Estimates, from a fitted model

For each compound: ML-estimated band gap [electron volts]; ML-estimated coefficient of linear thermal expansion [10⁻⁶/K]
GdV$_2$LaO$_8$ = 3.5 5.1
Cs2ScAgI6 = 2.7 29.0
EuCrCuS3 (Cmcm, No. 63) = 1.3 12.8
RbTi$_3$InO$_8$ = 3.3 8.4
Al$_4$CdSb$_4$S = 1.5 5.2
Ag2Mo0.05W0.95O4 (Fd-3m) = 3.3 11.5
Ga$_{0.1}$In$_{0.9}$AgS$_2$ = 2.0 5.5
KFeP = 0.59 22.7
KBiBr$_2$O = 2.6 27.8
KNbSO$_6$ = 3.6 17.0
K2CuBr4 = 1.7 34.1
Cs$_{1.4}$Rb$_{0.6}$SiF$_6$ = 9.6 32.4
antimony pentafluoride = 6.4 26.0
K9Pr3CuS2O16 = 2.6 19.2
Gd$_{0.24}$Er$_{0.76}$VSe$_4$ = 0.8 11.5
Cs1.9Rb0.1Ni3Te4 = 0.65 27.1